compound & method & remark & ΔE_form [eV per atom] \\
\hline
glassy phosphorus gallium oxide (Ga/(P+Ga) = 0.22) & ML-r2SCAN+rVV10 & a learned potential made the glass & -2.3 \\
glassy Zr-Pb-Si-O-N (cation ratio Zr:Pb:Si = 72:18:10, N/(N+O) = 0.09) & ML-r2SCAN+rVV10 & a learned potential made the glass & -3.1 \\